Every entry in this file is a machine-learned estimate of what the listed functional would return, not a calculated or measured result. Some random noise has been added.

Entry for a single Ru interstitial in the interfacial region of amorphous Sc0.9Al0.1O1.5/Si(001) (remark: an idealized interface; a learned potential made the glass): surrogate r2SCAN dopant segregation energy = -0.2 eV.
Property: interfacial segregation energy; system: interstitial Cr at an interface site in the amorphous Hf0.5Zr0.5O1.45N0.36/Si(001) stack (remark: an idealized interface; a learned potential made the glass); surrogate r2SCAN value: -0.6 eV.
Within surrogate r2SCAN, the segregation energy for the Tl/Si(001) heterointerface hosting interstitial B (remark: an idealized interface) comes to -3.0 eV.
Q: What is the surrogate r2SCAN interface segregation energy (lowest-energy interface site minus semiconductor bulk site) for one C atom in an interstitial position at an interface site in the W/Si(001) stack (remark: an idealized interface)? A: -3.1 eV.
Based on surrogate r2SCAN, the segregation energy (negative when the best interface site is more stable than a site inside the semiconductor) for Ta at an interstitial site at the interface that Si(001) forms with PtSn2 (remark: an idealized interface) is estimated at -1.7 eV.
